These calculated values have been blurred a little, so none is exact

At the approximate DFT-HSE06 level, Cu(i) migration in HfO2 (P2_1/c, #14) (monoclinic, +2 charge state, unpaired electrons: 1) shows a ΔEm for 3D migration of 2.58 eV.
At the approximate DFT-HSE06 level, Ge migration by the vacancy mechanism in SiC (F-43m) (3C, on Si's site, paired with a vacancy of Si, charge -1, unpaired electrons: 3) (remark: If the spin changes on the way, to 1 unpaired electrons, the barrier in r2SCAN could be as low as 3.52 eV; If the spin changes on the way, to 1 unpaired electrons, the barrier in HSE06 could be as low as 3.47 eV) shows a ΔEm for 3D migration of 3.99 eV.